Surrogate-model predictions

Calculations on Ag at the Al position complexed with Zn at the Al position (AgAl–ZnAl) in alpha-Al2O3 with estimated hybrid DFT (HSE06) (remark: shallow levels aren't counted) yield a transition level above valence band (-2/-3) of 2.9 eV.
With ML-predicted hybrid DFT (HSE06), we obtain for C at the O position complexed with Sn at the Sc position (CO–SnSc) in C-type Sc2O3 a binding energy (positive if they attract) (C_O(-2) + Sn_Sc(+1) → C_O–Sn_Sc(-1)) of 1.85 eV.
With ML-hybrid DFT (HSE06), we obtain for Ge at the Ga position complexed with Zn at the Ga position (GeGa–ZnGa) in monoclinic Ga2O3 a binding energy (positive if they attract) (between neutral defects) of 3.72 eV.
With ML-predicted hybrid DFT (HSE06), we obtain for Be on Ti's site next to C on Sr's site in tetragonal SrTiO3 in I4/mcm a binding energy (positive if they attract) (Fermi level at the conduction band's bottom) of 0.1 eV.
Calculations on Al on Ga's site next to Zr on Ga's site in wurtzite GaN in P63mc with ML-predicted hybrid DFT (HSE06) yield a binding energy (positive if they attract) (Al_Ga(0) + Zr_Ga(+1) → Al_Ga–Zr_Ga(+1)) of 0.01 eV.
Calculations on I migration by the interstitial mechanism in HfSiO4 in I41/amd (zircon-type, charge -1) with ML-DFT (r2SCAN) yield a migration barrier of 0.31 eV.
Calculations on Ba at the Ga position complexed with an interstitial Li atom (Ba_Ga–Li_i) in zinc-blende GaAs with surrogate hybrid DFT (HSE06) yield a binding energy (positive if they attract) (Ba_Ga(0) + Li_i(+1) → Ba_Ga–Li_i(+1)) of 0.32 eV.
Calculations on Cl on N's site next to Mg on B's site in h-BN in P63/mmc with estimated hybrid DFT (HSE06) (remark: shallow levels aren't counted) yield a transition level above valence band (0/-1) of 4.85 eV.
With ML-predicted DFT (r2SCAN), we obtain for v_Au-mediated Zn_Au diffusion in fcc Au in Fm-3m a migration barrier of 0.61 eV.
With estimated hybrid DFT (HSE06), we obtain for B at the Zr position complexed with Sb at the Zr position (BZr–SbZr) in monoclinic ZrO2 in P2_1/c a binding energy (positive if they attract) (B_Zr(-1) + Sb_Zr(-1) → B_Zr–Sb_Zr(-2)) of 0.4 eV.
With ML-estimated hybrid DFT (HSE06), we obtain for B at the Si position complexed with C at the N position (BSi–CN) in β-Si3N4 (remark: shallow levels aren't counted) a transition level above valence band (+2/+1) of 0.11 eV.
With ML-estimated hybrid DFT (HSE06), we obtain for Nb at the Hf position complexed with an interstitial Cu atom (Nb_Hf–Cu_i) in monoclinic HfO2 a binding energy (positive if they attract) (Fermi level at the host's own trapped hole's level) of -0.8 eV.